crystalline PtNbN2 on amorphous HfO2
functional: ML-r²SCAN
remark: a learned potential made the glass; this method failed a lab check
effective work function: 4.39 eV

Os₃Ta on top of a-HfSiO₄
functional: ML-r²SCAN
remark: a learned potential made the glass; this method failed a lab check
effective work function: 4.49 eV

Tl₃Ir on top of a-ZrO₂
functional: ML-r²SCAN
remark: a learned potential made the glass; this method failed a lab check
effective work function: 3.92 eV

W3Ni on amorphous ZrO2 with 2 O/nm² between them
functional: ML-r²SCAN
remark: a learned potential made the glass; this method failed a lab check
effective work function: 4.17 eV

largely disordered Pt₃Sr on top of a-HfSiO₄
functional: ML-r²SCAN
remark: a learned potential made the glass; this method failed a lab check
effective work function: 4.23 eV

Au₃Hf on top of a-Al₂O₃, with 7 interfacial O atoms per nm²
functional: ML-r²SCAN
remark: a learned potential made the glass; this method failed a lab check
effective work function: 5.25 eV

Ru₃Hf on top of a-SiO₂
functional: ML-r²SCAN
remark: a learned potential made the glass; this method failed a lab check
effective work function: 4.17 eV

NiLa on amorphous SiO2
functional: ML-r²SCAN
remark: a learned potential made the glass; this method failed a lab check
effective work function: 3.01 eV